monolayer SnS/NiTe<sub>2</sub> interface / ML-r²SCAN+rVV10 with HSE06 band edges (remark: this method failed a lab check) / electron barrier height: 1.24 eV
monolayer GaTe/Bi (01-12) interface / ML-r²SCAN+rVV10 with HSE06 band edges (remark: this method failed a lab check) / electron barrier height: 0.59 eV
monolayer PdSe<sub>2</sub>/Ir (100) interface / ML-r²SCAN+rVV10 with HSE06 band edges (remark: this method failed a lab check) / electron barrier height: 1.02 eV
monolayer ZrSe<sub>3</sub>/Ag (110) interface / ML-r²SCAN+rVV10 with HSE06 band edges (remark: this method failed a lab check) / electron barrier height: 0.32 eV
monolayer phosphorene/As (01-12) interface / ML-r²SCAN+rVV10 with HSE06 band edges (remark: this method failed a lab check) / electron barrier height: 0.61 eV
monolayer InSe/HfN (100) interface / ML-r²SCAN+rVV10 with HSE06 band edges (remark: this method failed a lab check) / electron barrier height: 0.43 eV
monolayer BiOCl on TiSe2 / ML-r²SCAN+rVV10 with HSE06 band edges (remark: this method failed a lab check) / electron barrier height: 0.79 eV
monolayer WSi<sub>2</sub>N<sub>4</sub>/Ca<sub>2</sub>N interface / ML-r²SCAN+rVV10 with HSE06 band edges (remark: this method failed a lab check) / electron barrier height: 0.20 eV
monolayer ZrNCl/Cd (0001) interface / ML-r²SCAN+rVV10 with HSE06 band edges (remark: this method failed a lab check) / electron barrier height: 0.12 eV
monolayer PtSe<sub>2</sub>/Ni (100) interface / ML-r²SCAN+rVV10 with HSE06 band edges (remark: this method failed a lab check) / electron barrier height: 1.11 eV
monolayer PtTe2 on NbC(100) / ML-r²SCAN+rVV10 with HSE06 band edges (remark: this method failed a lab check) / electron barrier height: 0.50 eV
monolayer ZrS<sub>2</sub>/NbC (100) interface / ML-r²SCAN+rVV10 with HSE06 band edges (remark: this method failed a lab check) / electron barrier height: 0.31 eV